Learned estimates of DFT results for real and hypothetical materials.

C2/m Ta2Te3(20-1) on top of P4_2/mnm Bi2MgO6(101) / ML-r2SCAN+rVV10 with HSE06 band edges (remark: this method failed a lab check) / ΦBn: -0.65 eV
Ge2H8AgN2O4Re (space group P-1, triclinic) / ML-r2SCAN+rVV10 / bulk modulus K: 23.1 GPa
CuCo4O5 (space group P-1, triclinic) / ML-r2SCAN+U / bulk modulus K: 180 GPa
La2MgTiO6 (space group P21/c), Cr on Ti's site / ML-r2SCAN with HSE06 band edges (remark: further charges may be stable) / (1+/0) donor level above the valence band: 1.59 eV
MgGa2Se4 homobilayer / ML-r2SCAN+rVV10 (remark: this method failed a lab check) / work of separation: 0.246 J/m2
Y (space group P6_3/mmc, hexagonal), dilute solid solution of iron / ML-r2SCAN meta-GGA / solution energy relative to the elemental solute: 1.19 eV
Li2SrOs2O7 (space group Pnc2, orthorhombic) / ML-HSE06 hybrid DFT / estimated E_gap: 1.86 eV
CaLaZn3 (space group Cmcm, orthorhombic) / ML-r2SCAN meta-GGA / estimated E_gap: 0.00 eV
amorphous lead barium oxide (Pb0.56Ba0.44O) / ML-r2SCAN with HSE06's shift (remark: a learned potential made the glass; this method failed a lab check) / estimated band gap energy by the Tauc method: 2.49 eV
In4Si(10-10) surface (space group P-3m1, trigonal) / ML-r2SCAN meta-GGA / surface energy σ: 0.38 J/m2
Si3O3N2 (space group Cmcm) / ML-r2SCAN meta-GGA / static dielectric constant κ: 6.34
TiTaRu2(221) surface (space group Fm-3m, cubic) / ML-DFT (PBEsol) / work function: 4.07 eV
amorphous hafnium zirconium silicon oxide (Hf0.82Zr0.11Si0.07O2) / ML-r2SCAN+rVV10 (remark: a learned potential made the glass) / energy of formation from the elements: -3.68 eV atom⁻¹
In0.0625Al0.9375As0.8125P0.1875/AlAs on Al0.3125Ga0.6875As(110) / ML-HSE06 + spin-orbit coupling (remark: this method failed a lab check) / band offset CBM(second layer) − CBM(first layer): 0.02 eV
amorphous Hf49Zr31La20 oxide / ML-r2SCAN+rVV10 (remark: a learned potential made the glass) / E: 126 GPa
amorphous Sb33Te37Se30 / ML-r2SCAN with HSE06's shift (remark: a learned potential made the glass; this method failed a lab check) / estimated band gap energy by the Tauc method: 0.81 eV